A fitted model's guesses (not first-principles results)

When the WSe$_{2}$ monolayer/Re(10$\bar{1}$0) interface is calculated with ML-r²SCAN+rVV10 with HSE06 band edges (remark: this method failed a lab check), the E$_{c}$ − E$_{F}$ at the interface is 0.75 eV.

We ran ML-r²SCAN+rVV10 with HSE06 band edges on the Sb$_{2}$Te$_{3}$ monolayer/Re(10$\bar{1}$0) interface (remark: this method failed a lab check) and found that its E$_{c}$ − E$_{F}$ at the interface is -0.10 eV.

We ran ML-r²SCAN+rVV10 with HSE06 band edges on the ZrS$_{3}$ monolayer/Nb$_{2}$CS$_{2}$ interface (remark: this method failed a lab check) and found that its E$_{c}$ − E$_{F}$ at the interface is 1.04 eV.

We ran ML-r²SCAN+rVV10 with HSE06 band edges on the HfSe$_{2}$ monolayer/ZrSiS interface (remark: this method failed a lab check) and found that its E$_{c}$ − E$_{F}$ at the interface is 0.28 eV.

We ran ML-r²SCAN+rVV10 with HSE06 band edges on monolayer PbI2 on Nb(110) (remark: this method failed a lab check) and found that its E$_{c}$ − E$_{F}$ at the interface is 1.08 eV.

We ran ML-r²SCAN+rVV10 with HSE06 band edges on the arsenene monolayer/Ga(010) interface (remark: this method failed a lab check) and found that its E$_{c}$ − E$_{F}$ at the interface is 0.72 eV.

When the BiOBr monolayer/AuAl$_{2}$(111) interface is calculated with ML-r²SCAN+rVV10 with HSE06 band edges (remark: this method failed a lab check), the E$_{c}$ − E$_{F}$ at the interface is -0.49 eV.

We ran ML-r²SCAN+rVV10 with HSE06 band edges on monolayer BiOCl on PdTe2 (remark: this method failed a lab check) and found that its E$_{c}$ − E$_{F}$ at the interface is 0.11 eV.

We ran ML-r²SCAN+rVV10 with HSE06 band edges on the PdSe$_{2}$ monolayer/Pt(111) interface (remark: this method failed a lab check) and found that its E$_{c}$ − E$_{F}$ at the interface is 1.05 eV.

We ran ML-r²SCAN+rVV10 with HSE06 band edges on the antimonene monolayer/Ca$_{2}$N interface (remark: this method failed a lab check) and found that its E$_{c}$ − E$_{F}$ at the interface is 0.63 eV.

We ran ML-r²SCAN+rVV10 with HSE06 band edges on the SnS$_{2}$ monolayer/As(0001) interface (remark: this method failed a lab check) and found that its E$_{c}$ − E$_{F}$ at the interface is 0.20 eV.

When the PtTe$_{2}$ monolayer/Ru(11$\bar{2}$0) interface is calculated with ML-r²SCAN+rVV10 with HSE06 band edges (remark: this method failed a lab check), the E$_{c}$ − E$_{F}$ at the interface is 1.21 eV.

We ran ML-r²SCAN+rVV10 with HSE06 band edges on the PtS$_{2}$ monolayer/Mg(10$\bar{1}$0) interface (remark: this method failed a lab check) and found that its E$_{c}$ − E$_{F}$ at the interface is 1.13 eV.

When the MoSi$_{2}$N$_{4}$ monolayer/ZrC(100) interface is calculated with ML-r²SCAN+rVV10 with HSE06 band edges (remark: this method failed a lab check), the E$_{c}$ − E$_{F}$ at the interface is 0.18 eV.

We ran ML-r²SCAN+rVV10 with HSE06 band edges on monolayer ZrS3 on Re(0001) (remark: this method failed a lab check) and found that its E$_{c}$ − E$_{F}$ at the interface is 0.08 eV.

We ran ML-r²SCAN+rVV10 with HSE06 band edges on monolayer MoSi2N4 on Ru(0001) (remark: this method failed a lab check) and found that its E$_{c}$ − E$_{F}$ at the interface is 0.35 eV.

We ran ML-r²SCAN+rVV10 with HSE06 band edges on the MoSSe monolayer (Se side down)/Mg(10$\bar{1}$0) interface (remark: this method failed a lab check) and found that its E$_{c}$ − E$_{F}$ at the interface is 0.55 eV.

When monolayer MoS2 on Ti(11-20) is calculated with ML-r²SCAN+rVV10 with HSE06 band edges (remark: this method failed a lab check), the E$_{c}$ − E$_{F}$ at the interface is 1.14 eV.

We ran ML-r²SCAN+rVV10 with HSE06 band edges on the Sb$_{2}$Te$_{3}$ monolayer/WSi$_{2}$(110) interface (remark: this method failed a lab check) and found that its E$_{c}$ − E$_{F}$ at the interface is -0.22 eV.

We ran ML-r²SCAN+rVV10 with HSE06 band edges on the MoSSe monolayer (Se side down)/Pb(100) interface (remark: this method failed a lab check) and found that its E$_{c}$ − E$_{F}$ at the interface is 0.64 eV.

We ran ML-r²SCAN+rVV10 with HSE06 band edges on the TiS$_{3}$ monolayer/Cu(100) interface (remark: this method failed a lab check) and found that its E$_{c}$ − E$_{F}$ at the interface is 0.20 eV.

We ran ML-r²SCAN+rVV10 with HSE06 band edges on the GeSe monolayer/Os(10$\bar{1}$0) interface (remark: this method failed a lab check) and found that its E$_{c}$ − E$_{F}$ at the interface is 0.76 eV.

We ran ML-r²SCAN+rVV10 with HSE06 band edges on the GaS monolayer/RhTe$_{2}$ interface (remark: this method failed a lab check) and found that its E$_{c}$ − E$_{F}$ at the interface is 1.34 eV.

We ran ML-r²SCAN+rVV10 with HSE06 band edges on the MoSi$_{2}$N$_{4}$ monolayer/Ni(111) interface (remark: this method failed a lab check) and found that its E$_{c}$ − E$_{F}$ at the interface is 0.23 eV.

We ran ML-r²SCAN+rVV10 with HSE06 band edges on the h-BN monolayer/TaS$_{2}$ interface (remark: this method failed a lab check) and found that its E$_{c}$ − E$_{F}$ at the interface is 3.99 eV.

We ran ML-r²SCAN+rVV10 with HSE06 band edges on the MoSe$_{2}$ monolayer/RhTe$_{2}$ interface (remark: this method failed a lab check) and found that its E$_{c}$ − E$_{F}$ at the interface is 0.99 eV.

When monolayer PtS2 on HfTe2 is calculated with ML-r²SCAN+rVV10 with HSE06 band edges (remark: this method failed a lab check), the E$_{c}$ − E$_{F}$ at the interface is 0.68 eV.

When the α-In$_{2}$Se$_{3}$ monolayer (tetrahedral In down)/Au(110) interface is calculated with ML-r²SCAN+rVV10 with HSE06 band edges (remark: this method failed a lab check), the E$_{c}$ − E$_{F}$ at the interface is 0.31 eV.

We ran ML-r²SCAN+rVV10 with HSE06 band edges on the HfSe$_{2}$ monolayer/IrTe$_{2}$ interface (remark: this method failed a lab check) and found that its E$_{c}$ − E$_{F}$ at the interface is 0.30 eV.

When the GeSe monolayer/Pt(110) interface is calculated with ML-r²SCAN+rVV10 with HSE06 band edges (remark: this method failed a lab check), the E$_{c}$ − E$_{F}$ at the interface is 0.90 eV.

We ran ML-r²SCAN+rVV10 with HSE06 band edges on the InSe monolayer/TaN(100) interface (remark: this method failed a lab check) and found that its E$_{c}$ − E$_{F}$ at the interface is 0.59 eV.

When monolayer ZrSe3 on In(001) is calculated with ML-r²SCAN+rVV10 with HSE06 band edges (remark: this method failed a lab check), the E$_{c}$ − E$_{F}$ at the interface is 0.38 eV.